| compound | space group | case | functional | remark | (-1/0) acceptor level above the valence band [eV] |
|---|---|---|---|---|---|
| ZrSe2 (zirconium(IV) selenide) | P-3m1, #164 | Nb_Zr | ML-DD-RSH-CAM | further charges may be stable | 0.8 |
| Mo2Ag3Na3O6F6 | R-3, #148 | V_Na | ML-r2SCAN with HSE06 band edges | further charges may be stable | 1.0 |